Estimated by a model fitted to DFT

| formula | space group | case | theory | migration barrier [eV] |
|---|---|---|---|---|
| 3C-carborundum | F-43m | carbon-vacancy-assisted migration of carbon-site molybdenum, q=-1 | ML-predicted r²SCAN | 4.66 |
| wurtzite beryllium monoxide | P6<sub>3</sub>mc | N<sub>i</sub> migration, q=+1 | ML-estimated r²SCAN | 2.27 |
| monoclinic hafnium(IV) oxide | P2<sub>1</sub>/c | Pd<sub>i</sub> migration, q=0 | ML-estimated r²SCAN | 2.37 |
| garnet Y<sub>3</sub>Al<sub>5</sub>O<sub>12</sub> | Ia-3d | Cu<sub>i</sub> migration, q=0 | ML-predicted HSE06 | 0.35 |
| aluminium nitride | - | Ta<sub>i</sub> migration, q=+3 | ML-r²SCAN | 1.81 |
| WS2 | P63/mmc | Mo migration by the interstitial mechanism, bulk 2H, charge +2 | surrogate HSE06 | 1.35 |
| aluminium arsenide | - | Si<sub>i</sub> migration, q=+2 | ML-estimated r²SCAN | 1.23 |
| Ga2O3 | C2/m | vanadium migration by the interstitial mechanism, β-phase, charge +2 | estimated r²SCAN | 0.82 |
| bixbyite scandium sesquioxide | Ia-3 | Mo<sub>i</sub> migration, q=+2 | ML-predicted HSE06 | 1.88 |
| La2O3 | P-3m1 | vanadium migration by the interstitial mechanism, hexagonal, charge +3 | estimated HSE06 | 1.58 |
| YOF | R-3m | Sb migration by the interstitial mechanism, rhombohedral, charge -1 | ML-r²SCAN | 1.17 |
| rutile germanium(IV) oxide | P4<sub>2</sub>/mnm | oxygen-vacancy-assisted migration of oxygen-site bromine, q=+3 | ML-r²SCAN | 2.72 |
| ZrO2 | P42/nmc | Na migration by the interstitial mechanism, tetragonal, charge +1 | ML-estimated r²SCAN | 2.14 |
| InGaAs2 | P-4m2 | Fe migration by the interstitial mechanism, ordered zinc-blende, charge 0 | ML-estimated HSE06 | 0.4 |
| zinc-blende ZnS | F-43m | Sn<sub>i</sub> migration, q=0 | surrogate r²SCAN | 0.77 |
| θ-aluminum(III) oxide | C2/m | Sb<sub>i</sub> migration, q=+1 | ML-estimated r²SCAN | 0.47 |